{"formula": "V(110) coating on C(001) (diamond structure)", "xc": "ML-r2SCAN+rVV10 with HSE06 band edges", "electron injection barrier [eV]": 4.07}
{"formula": "Al(111) coating on Zr-terminated CaZrO3(010) (orthorhombic perovskite structure)", "xc": "ML-r2SCAN+rVV10 with HSE06 band edges", "electron injection barrier [eV]": 1.52}
{"formula": "V(110) coating on Sr-terminated SrZrO3(010) (orthorhombic perovskite structure)", "xc": "ML-r2SCAN+rVV10 with HSE06 band edges", "electron injection barrier [eV]": 0.80}
{"formula": "Ti(0001) coating on YAlO3(100) (orthorhombic perovskite structure)", "xc": "ML-r2SCAN+rVV10 with HSE06 band edges", "electron injection barrier [eV]": 2.42}
{"formula": "Sn(100) coating on Ga2O3(01−12) (corundum structure)", "xc": "ML-r2SCAN+rVV10 with HSE06 band edges", "electron injection barrier [eV]": 0.93}
{"formula": "Ni(001) coating on LaAlO3(11−20) (rhombohedral perovskite structure)", "xc": "ML-r2SCAN+rVV10 with HSE06 band edges", "electron injection barrier [eV]": 1.64}
{"formula": "CuAu(101) coating on Nb2O5(100) (B-type pentoxide structure)", "xc": "ML-r2SCAN+rVV10 with HSE06 band edges", "electron injection barrier [eV]": 0.36}
{"formula": "RuAl(110) coating on Si3N4(0001) (α-silicon nitride structure)", "xc": "ML-r2SCAN+rVV10 with HSE06 band edges", "electron injection barrier [eV]": 3.99}
{"formula": "CuZn(110) coating on MgF2(100) (rutile structure)", "xc": "ML-r2SCAN+rVV10 with HSE06 band edges", "electron injection barrier [eV]": 2.70}
{"formula": "Au(111) on Nb2O5(100) (B-type pentoxide structure)", "xc": "ML-r2SCAN+rVV10 with HSE06 band edges", "electron injection barrier [eV]": 0.48}
{"formula": "Sb(0001) coating on KTaO3(110) (cubic perovskite structure)", "xc": "ML-r2SCAN+rVV10 with HSE06 band edges", "electron injection barrier [eV]": -0.11}
{"formula": "Pd(111) coating on BaO-terminated BaSnO3(001) (cubic perovskite structure)", "xc": "ML-r2SCAN+rVV10 with HSE06 band edges", "electron injection barrier [eV]": 0.45}
{"formula": "Au(001) on La2SiO5(−101) (X1 oxyorthosilicate structure)", "xc": "ML-r2SCAN+rVV10 with HSE06 band edges", "electron injection barrier [eV]": 3.55}
{"formula": "Tl(0001) coating on CaZrO3(001) (orthorhombic perovskite structure)", "xc": "ML-r2SCAN+rVV10 with HSE06 band edges", "electron injection barrier [eV]": 1.81}
{"formula": "Pt3Sn(111) on BeO(10−10) (wurtzite structure)", "xc": "ML-r2SCAN+rVV10 with HSE06 band edges", "electron injection barrier [eV]": 5.75}
{"formula": "Cu3Au(111) coating on Hf-terminated SrHfO3(010) (orthorhombic perovskite structure)", "xc": "ML-r2SCAN+rVV10 with HSE06 band edges", "electron injection barrier [eV]": 2.70}